Please note that all values here are machine-learned estimates of the indicated method's results, not actual calculations or measurements. Some random noise has been added.

Within ML-estimated HSE06, the defect-pair binding energy for interstitial H paired with the Hf interstitial at nearest-neighbour distance in ZnS (F-43m) (remark: all defects neutral) comes to about 2.3 eV.
For a single Ti atom replacing Zn directly beside the Pt_i defect in wurtzite ZnO, the binding energy (energy released when two neutral defects form a neutral pair) at the ML-estimated HSE06 level of theory is about 1.0 eV.
In this work, the segregation energy (negative when the best interface site is more stable than a site inside the semiconductor) for the CoSi2/Si(111) heterointerface hosting interstitial Zn (remark: an idealized interface) at the ML-estimated r2SCAN level is -0.7 eV.
Method: ML-estimated HSE06; property: neutral-pair binding energy (positive when the pair is more stable than its separate neutral parts); structure: ZrSiO4 containing a single Cr interstitial and one Ni atom in an interstitial position as nearest neighbours; value: about 1.3 eV.
Note on one S atom in an interstitial position directly beside a single Li interstitial in SiGe, ordered as zinc blende (the real alloy is random): binding energy (cost of moving the two defects far apart, all species neutral) with ML-estimated HSE06 is 0.7 eV.
Method: ML-estimated HSE06; property: neutral-interstitial binding energy; structure: Ge (Fd-3m) containing a single O interstitial attached to the vacancy-dopant cluster InV; value: about 1.8 eV.
Going by ML-estimated r2SCAN+rVV10, the interfacial work of separation (both surfaces relaxed, impurity retained by the one that binds it more strongly) for CoSi2(110) (fluorite structure) coated with Bi(0001), with a sheet density of 4.2e14 N atoms per cm² at the boundary (remark: this method has passed no lab check, and failed one on pairs that react) should be about 1.00 J/m².
With the ML-estimated r2SCAN functional, the interfacial segregation energy for interstitial Co at the junction of amorphous Ti0.8B0.2O1.63N0.18 and SiGe(001) (remark: an idealized interface; a learned potential made the glass) works out to 0.0 eV.
In the ML-estimated HSE06 description of a single Al atom replacing Si paired with interstitial Nb at nearest-neighbour distance in silicon (remark: all defects neutral), the defect-pair binding energy is 1.6 eV.
As for a layer of Sn(100) on a substrate of rock salt-type NbC(001) with an amount of Al equivalent to 2/3 ML sandwiched between them (remark: not checked against measurements), the relaxed work of separation (cost per unit area of detaching the film, with the impurity on the more favourable face) with ML-estimated r2SCAN comes out at about 1.2 J/m².
Turning to the TiN(001)/CrB-type NbB(010) boundary decorated with Al at 10.8 atoms per nm² (remark: not checked against measurements), the ML-estimated r2SCAN work of separation after relaxation amounts to 0.8 J/m2.
Estimated defect-defect binding energy for substitutional S on the O site in the first coordination shell of Pd at an interstitial site in ZnO (P63mc) (remark: all defects neutral) (ML-estimated HSE06): about -0.3 eV.
For the 1NN complex of substitutional Si on the In site with the Ca-on-Zn substitution in crystalline InGaZnO4, with Ga and Zn ordered in rows, ML-estimated HSE06 gives the binding energy (cost of moving the two defects far apart, all species neutral) as about 0.5 eV.
The table lists the ML-estimated HSE06 defect-pair binding energy for rutile GeO2 with the Bi_O substitutional defect sitting right next to an extra O atom between lattice sites (remark: all defects neutral) as 4.40 eV.
